Surrogate-model predictions

Q: What does ML-predicted HSE06 give for B on Hf's site next to interstitial H in monoclinic HfO2 (remark: shallow levels aren't counted)?
A: The transition level above valence band (0/-2) is 4.17 eV.

Q: What does ML-predicted HSE06 give for a single Ga vacancy next to substitutional Nb on the Ga site in zinc-blende GaP?
A: The complex binding energy, Nb_Ga(0) + v_Ga(-3) → Nb_Ga–v_Ga(-3) is 0.28 eV.

Q: What does ML-predicted HSE06 give for the nearest-neighbour configuration of one Lu atom in place of a host Ga atom and Ti occupying one Ga site in zinc-blende GaAs (space group F-43m)?
A: The neutral-state association energy is 0.06 eV.

Task: estimate the ML-estimated HSE06 result for Sn on Al's site next to interstitial Cu in α-Al2O3 (space group R-3c).
Answer: association energy for Sn_Al(-1) + Cu_i(-1) → Sn_Al–Cu_i(-2) 0.82 eV